Compound  Symmetry  Case  Functional  Remark  E$_f$(q = +2, E$_F$ = E$_{VBM}$) [eV]
BaAl2Te4  I4/m  Te vacancy, in the growth that favours it most  ML-r2SCAN with HSE06 band edges  further charges may be stable  0.0